Machine-learning estimates, not calculations

1. wurtzite ZnO [P63mc], C on O's site next to Te on O's site: surrogate HSE06 binding energy (energy cost of separating the pair) for (C_{O}–Te_{O})⁻ from C_{O}⁻ + Te_{O}⁰ 0.53 eV
2. indium phosphide (InP), S_{i} diffusion, +2 charge state: ML-r2SCAN migration barrier 1.27 eV
3. cubic Sc2O3 [Ia-3], C on O's site next to Sn on Sc's site: ML-HSE06 binding energy (energy cost of separating the pair) for (C_{O}–Sn_{Sc})³⁺ from C_{O}²⁺ + Sn_{Sc}⁺ 0.42 eV
4. zinc selenide (ZnSe), defect pair of Mn replacing Zn and Ge replacing Zn: ML-estimated HSE06 (remark: shallow levels aren't counted) (+/0) defect level above the top of the valence band 1.64 eV
5. IGZO (InGaZnO4) [No. 10], defect pair of Ca replacing Ga and Ag replacing Zn, chemically ordered alloy: estimated HSE06 binding energy (energy cost of separating the pair) for neutral pair from neutral constituents 0.3 eV
6. GaP [F-43m], Sb migration by the interstitial mechanism, zinc-blende, charge +3: ML-estimated r2SCAN migration barrier 1.63 eV
7. magnesium oxide (MgO), defect pair of Y replacing Mg and Ca replacing Mg: surrogate HSE06 binding energy (energy cost of separating the pair) for (Ca_{Mg}–Y_{Mg})⁺ from Ca_{Mg}⁰ + Y_{Mg}⁺ -0.04 eV
8. aluminum arsenide (AlAs), defect pair of K replacing Al and C replacing As: estimated HSE06 binding energy (energy cost of separating the pair) for neutral pair from neutral constituents 0.82 eV
9. ordered zinc-blende SiGe, Mn_{i} diffusion, +2 charge state: ML-predicted HSE06 migration barrier 0.75 eV
10. beta-silicon nitride, defect pair of a missing Si atom and P replacing N: surrogate HSE06 binding energy (energy cost of separating the pair) for (P_{N}–v_{Si})²⁻ from P_{N}⁰ + v_{Si}²⁻ 3.66 eV
11. quartz-type germanium dioxide, defect pair of Si replacing O and Br replacing O: surrogate HSE06 binding energy (energy cost of separating the pair) for (Br_{O}–Si_{O})⁺ from Br_{O}⁺ + Si_{O}⁰ 0.81 eV
12. germanium (Ge), defect pair of substitutional S and substitutional P: ML-estimated HSE06 binding energy (energy cost of separating the pair) for neutral pair from neutral constituents 0.92 eV
13. theta-alumina, defect pair of Na in an interstitial position and Zr replacing Al: ML-estimated HSE06 binding energy (energy cost of separating the pair) for neutral pair from neutral constituents 1.77 eV
14. o-hafnium oxide [No. 29], defect pair of Ta replacing Hf and Mn replacing Hf: ML-predicted HSE06 (remark: shallow levels aren't counted) (3+/2+) defect level above the top of the valence band 0.52 eV
15. gallium nitride (GaN), defect pair of a missing Ga atom and Cu replacing Ga: surrogate HSE06 binding energy (energy cost of separating the pair) for (Cu_{Ga}–v_{Ga})⁻ from Cu_{Ga}⁻ + v_{Ga}⁰ 0.78 eV
16. β-gallium oxide, defect pair of N replacing O and Ba replacing Ga: estimated HSE06 (remark: shallow levels aren't counted) (-/2-) defect level above the top of the valence band 3.07 eV
17. monoclinic zirconia [No. 14], defect pair of I replacing O and F replacing O: ML-HSE06 (remark: shallow levels aren't counted) acceptor ionization energy (0/-) 5.09 eV
18. c-indium oxide, defect pair of Li replacing In and Ca replacing In: surrogate HSE06 binding energy (energy cost of separating the pair) for Fermi level at the host's own trapped hole's level 1.16 eV
19. 2H-molybdenum disulfide, defect pair of a missing Mo atom and Y replacing Mo: ML-predicted HSE06 (remark: shallow levels aren't counted) acceptor ionization energy (0/-) 0.06 eV
20. silicon (Si), defect pair of substitutional Br and substitutional As: estimated HSE06 binding energy (energy cost of separating the pair) for Fermi energy at the valence band edge -0.46 eV
21. rutile SnO2 [P42/mnm], Br on O's site next to interstitial Cr: surrogate HSE06 binding energy (energy cost of separating the pair) for (Br_{O}–Cr_{i})³⁺ from Br_{O}⁺ + Cr_{i}²⁺ -0.65 eV
22. 4H-silicon carbide, defect pair of Ti replacing Si and Al replacing C: ML-predicted HSE06 (remark: shallow levels aren't counted) (2+/+) defect level above the top of the valence band 0.33 eV
23. disilicon dinitride oxide (Si2N2O) [No. 36], defect pair of Mg replacing Si and Mg replacing Si: ML-predicted HSE06 (remark: shallow levels aren't counted) (-/2-) defect level above the top of the valence band 2.43 eV
24. hcp titanium, O–vacancy pair moving on the Ti sublattice: ML-estimated r2SCAN migration barrier 1.18 eV